- amorphous Sn57Zn24Ag19 oxide: ML-r2SCAN+rVV10 (remark: a learned potential made the glass) density 6.63 g/cm3
- Li2BaPbO4 (I-42m), Ba migration by the vacancy mechanism, charge: 2, path: the easiest: ML-HSE06 on a learned potential's paths migration barrier 1.94 eV
- rhombohedral YOF(01-12) (No. 166), from the bulk band edges: ML-hybrid DFT (HSE06) E_vac − E_VBM 7.72 eV
- cubic Sc3NbO(1 0 0) (No. 221): ML-RPBE RPBE E_ad(CO) -3.39 eV
- Pd(001)/Ti2N(101): ML-r2SCAN+rVV10 (remark: this method failed a lab check) ideal work of separation 4.18 J/m²
- orthorhombic Ra8SO7 (No. 57): ML-r2SCAN+rVV10 mean linear CTE at 300 K 13.8 ×10⁻⁶ K⁻¹
- trigonal Hg3Al3SbSi2O14 (No. 150): ML-DFT (r2SCAN) static dielectric constant 11.0
- P63/mmc CuScO2(10-10) on Fd-3m Ge(111): ML-r2SCAN+rVV10 (remark: this method failed a lab check) ideal work of separation 0.97 J/m²
- rhombohedral CsK2Ag3P2 (No. 166): ML-r2SCAN+rVV10 hole effective mass 0.84 m_0
- Pt2Si(101) (I4/mmm) on top of HgF2(111) (Fm-3m): ML-r2SCAN+rVV10 with HSE06 band edges (remark: this method failed a lab check) E_c − E_F at the interface -0.02 eV
- CuAlS2 (I-42d): ML-hybrid DFT (HSE06) ε_∞ 5.45
- orthorhombic CaAlON (No. 64): ML-r2SCAN+rVV10 E_f -2.35 eV atom⁻¹
- amorphous SiO2/HfO2 with an oxide layer of 75% Ac and 25% W: ML-DFT (r2SCAN) (remark: a learned potential made the glass; this method failed a lab check; the HfO2 is largely crystalline) gate threshold voltage shift -0.513 V
- triclinic TaV5Ni2C7(1 1 0) (No. 2): an ML model of the study of adsorption in HSE06+D4 (starting from r2SCAN's structures) HSE06-D4 E_ad of F -0.73 eV
- tetragonal Mg5As2Ga(0 0 1) (No. 140): ML-DFT (r2SCAN) WF 4.00 eV
- junction between ZnSe and Si0.125Ge0.875 on GaAs(001): ML-HSE06 with spin–orbit coupling (remark: this method failed a lab check) conduction band offset (Si0.125Ge0.875 relative to ZnSe) -0.03 eV